# A fitted model's guesses for real and hypothetical materials (not first-principles results)

crystal & space group & functional & ε(0) \\
\hline
SrZnNiO$_3$ & Cm, no. 8 & ML-r²SCAN+U and HSE06 & 11.3 \\